Approximate values from a learned model for known or invented materials

ML-r2SCAN with HSE06's shift run on non-crystalline Ge-Se-As-Te (15 at.% Se, 13 at.% As and 9 at.% Te, balance Ge) (remark: a learned potential made the glass; this method failed a lab check) finished: estimated optical band gap Eg from the Tauc plot = 0.42 eV